Predictions of a model fitted to DFT for materials that may not exist

Within ML-r2SCAN+rVV10 with HSE06 band edges, a CoPt(001)/BaAl2Te4(100) stack (remark: this method failed a lab check) is found to have an n-type barrier height of 0.7 eV.
V_N⁰ in YGe3N5 (P212121) (in the nitrogen-rich limit) was studied in ML-r2SCAN meta-GGA, where its defect formation enthalpy ΔH_f equals 1.9 eV.
C2H12F4LuN2O (P21/m) was studied in ML-r2SCAN+rVV10, where its m_e* equals 0.9 mₑ.
ZnNiLu4O8 (R3m) was studied in ML-r2SCAN+U and HSE06, where its static dielectric constant ε_0 equals 15.
Si6SnGe4 (P-42m) (calculated at 300 K) was studied in ML-r2SCAN meta-GGA, where its κ_lat without phonon-isotope scattering equals 40 W m⁻¹ K⁻¹.
Within ML-r2SCAN meta-GGA, NaSrGeAsO5 (C2/m) is found to have a static dielectric constant ε_0 of 9.
Sr migration by the vacancy mechanism in Sr2Sb2O7 (Imma) (charge: 2, path: the easiest) was studied in ML-HSE06 on a learned potential's paths, where its E_m equals 2.2 eV.
Within ML-r2SCAN+rVV10 with HSE06 band edges, ZrSiS/1L MoSe2 (remark: this method failed a lab check) is found to have an n-type barrier height of 1.1 eV.
the interface of In0.125Al0.25Ga0.625N with In0.1875Al0.125Ga0.6875N, (0001) orientation, at the in-plane lattice constant of AlN was studied in ML-HSE06 with spin–orbit coupling (remark: this method failed a lab check), where its conduction band offset ΔE_c (positive if lower in In0.125Al0.25Ga0.625N) equals -0.3 eV.
Within ML-r2SCAN+rVV10, quasi-harmonic to first order, MgCd3S4 (P-43m) is found to have an α_V/3 at room temperature (r2SCAN) of 4 10⁻⁶/K.
Within ML-HSE06 hybrid DFT, Cu8Cr4Ge7O24 (P2/m) is found to have a predicted band-gap energy of 2.2 eV.
Within ML-r2SCAN meta-GGA, Nb2Se/InGaP2(110) is found to have an interfacial energy per unit area (γ_int) of 0.3 J/m2.
Within ML-r2SCAN+rVV10, a (100) slab of Ti5In2Ir (I41md) is found to have a γ_surf of 1.9 J/m2.
The (0001) surface of DyFCl2 (P63/mmc) was studied in ML-r2SCAN+rVV10 (remark: 4f levels left out), where its ionisation energy equals 8.4 eV.
Within ML-r2SCAN meta-GGA, AlPS (Pnma) (remark: without LO-TO splitting) is found to have a highest optical phonon frequency at Γ of 524 cm-1.
The (121) surface of Mo4H14CrN8O6 (P-1) (from the bulk band edges) was studied in ML-HSE06 hybrid DFT, where its ionisation energy equals 5.3 eV.